Q: What does ML-r2SCAN+rVV10 give for LiTi₉Pd₂Se₁₂ in I4̄2m?
A: The bulk elastic modulus is 83 GPa.

Q: What does ML-r2SCAN+U give for Sm₇YMo₆O₃₀ in R3̄?
A: The bulk elastic modulus is 138 GPa.

Q: What does ML-r2SCAN+rVV10 give for HfCN₂ in Pnma?
A: The bulk elastic modulus is 167 GPa.

Task: estimate the ML-r2SCAN result for Hf₅InSi₂ in I4/mcm.
Answer: bulk elastic modulus 130 GPa

Q: What does ML-r2SCAN give for Co₅Ni in Cm?
A: The bulk elastic modulus is 219 GPa.

Task: estimate the ML-r2SCAN result for La₉Co₁₃Cu₆Sn₇ in Pnma.
Answer: bulk elastic modulus 82 GPa

Task: estimate the ML-r2SCAN result for La₃AlAg₄ in P4/mmm.
Answer: bulk elastic modulus 61 GPa

Q: What does ML-r2SCAN give for Y₃Cu₂Ga₇ in R3̄m?
A: The bulk elastic modulus is 93 GPa.